ML-r²SCAN+rVV10 gives (C<sub>4</sub>H<sub>6</sub>O<sub>4</sub>)(CH<sub>4</sub>I<sub>2</sub>S)<sub>2</sub> [#1] a formation energy of -0.31 eV/atom.
ML-r²SCAN+rVV10 predicts that LiInTeSe [#9] has a formation energy of -0.87 eV/atom.
ML-r2SCAN predicts that VCr<sub>2</sub>MnFe [#160] has a formation energy of 0.04 eV/atom.
ML-HSEsol gives AuIn<sub>2</sub>GaO<sub>5</sub> [#12] a formation energy of -1.47 eV/atom.
ML-r²SCAN+rVV10 gives Ge<sub>5</sub>P<sub>2</sub> [#15] a formation energy of 0.00 eV/atom.
ML-r²SCAN+rVV10 gives La5GeSe4 [I4/m] a formation energy of -2.08 eV/atom.
ML-r²SCAN+rVV10 gives CeYBr<sub>5</sub> [#155] a formation energy of -2.05 eV/atom.
ML-r2SCAN gives KB<sub>4</sub>C<sub>2</sub>S<sub>6</sub>N<sub>9</sub> [#160] a formation energy of -0.40 eV/atom.